Within ML-HSE06 hybrid DFT, Fᵢ in BaCa₂F₇ [C2/m] (remark: further charges may be stable) is found to have a transition level above valence band (+1/0) of 0.86 eV.
Within ML-r2SCAN+rVV10, Ca₃As₃Rh [P4/m] is found to have a shear modulus of 30.0 GPa.
Within ML-RPBE, AlB (111) [Cmcm] is found to have an adsorption energy of CH3 by RPBE of 0.43 eV.
Mn on Ge's site in Ag2GeO3 [P212121] was studied in ML-HSE06 hybrid DFT (remark: further charges may be stable), where its transition level above valence band (0/-1) equals 0.89 eV.
Within ML-r2SCAN meta-GGA, the (130) surface of GdCr2B6 [Immm] is found to have a work function of 4.11 eV.
Within ML-r2SCAN meta-GGA, Tl₂Ta₃NbO₁₁ [C2/c] (remark: without LO-TO splitting) is found to have a top optical phonon of 942 cm⁻¹.
Within an ML model of a dielectric-dependent hybrid + SOC, the interface of β-Ga₀.₅Al₁.₅O₃ with β-Ga₀.₇₅Al₁.₂₅O₃, coherently strained to (010)-oriented β-Al₀.₂₅Ga₁.₇₅O₃ (remark: this method failed a lab check) is found to have an electron barrier from the first layer into the second of -0.18 eV.
titanium(III) fluoride (111̄) [C2/c] (from the bulk band edges) was studied in ML-r2SCAN+U, where its ionization potential equals 6.14 eV.